Compound; Symmetry; Functional; Result
NaZnInSeS2; R3m; ML-DFT-r2SCAN; electronic permittivity by r2SCAN 5.69
MgTa4ZnN8; P-1; ML-DFT-r2SCAN; electronic permittivity by r2SCAN 9.1
Li5MgZnSb3; Cm; ML-DFT-r2SCAN; electronic permittivity by r2SCAN 9.6
strontium aluminum niobate; I4/m; ML-r²SCAN+U; electronic permittivity 4.27
TlSr3RhO6; P-1; ML-DFT-HSE06; electronic permittivity 4.69
BaSi2Ge3Se6; P3m1; ML-r²SCAN and r²SCAN+rVV10; electronic permittivity 10.9
LaSiO3F; P-62c; ML-DFT-r2SCAN; electronic permittivity by r2SCAN 3.12
Be2CdZn2Se5; I-4m2; ML-DFT-r2SCAN; electronic permittivity by r2SCAN 6.11
Ba2Ca(BO3)2; R-3m; ML-DFT-r2SCAN; electronic permittivity 3.20
BaSrHfSe4; P2_1/m; ML-DFT-HSE06; electronic permittivity 4.97
Mn2B2P2O11; P312; ML-r²SCAN+U and HSE06; electronic permittivity 3.27
BaSrNp2O8; C2/m; ML-DFT-HSE06; electronic permittivity 4.12
Cd5SSe4; I-4; ML-DFT-r2SCAN; electronic permittivity by r2SCAN 6.37
Fr12Rb8S5Br4Cl6; R3; ML-DFT-r2SCAN; electronic permittivity by r2SCAN 2.81
Ca2MgFeSi4O12; C2; ML-DFT-HSE06; electronic permittivity 2.92
Rb2AuBi; Cmcm; ML-r²SCAN and r²SCAN+rVV10; electronic permittivity 7.40
LiIn3AlSnSb3; Cm; ML-DFT-r2SCAN; electronic permittivity 16.3
CsLi2As; Pmmn; ML-r²SCAN and r²SCAN+rVV10; electronic permittivity 5.54
Al3CrO6; R3; ML-DFT-r2SCAN; electronic permittivity 3.72
Sr2CaTeO6; Fm-3m; ML-DFT-HSE06; electronic permittivity 3.31
BiMgCo3O8; R-3m; ML-DFT-HSE06; electronic permittivity 5.98
LiMgAgZnAs2; P-4m2; ML-r²SCAN and r²SCAN+rVV10; electronic permittivity 12.5
Pb3TeO6; C2/c; ML-DFT-HSE06; electronic permittivity 4.93
K2MgGeTe4; I-42m; ML-DFT-r2SCAN; electronic permittivity by r2SCAN 6.22
AgMnVO4; Pnma; ML-HSE06, on the structure from r²SCAN+U; electronic permittivity 4.60
BiCo2BP2O10; P1; ML-DFT-HSE06; electronic permittivity 3.34
Ag8Ge4TeSe4O7; P1; ML-DFT-r2SCAN; electronic permittivity by r2SCAN 6.44
Li2VZnO2F6; Cc; ML-DFT-HSE06; electronic permittivity 2.43
Ra3SrMg4F16; Cm; ML-DFT-r2SCAN; electronic permittivity 2.24
Ca2Ta2Zn2NF15; P6_3mc; ML-DFT-r2SCAN; electronic permittivity 2.35
Sr2InAsN4; Pmn21; ML-DFT-HSE06; electronic permittivity 5.06
Rb2LiScCl6; Fm-3m; ML-DFT-r2SCAN; electronic permittivity by r2SCAN 2.91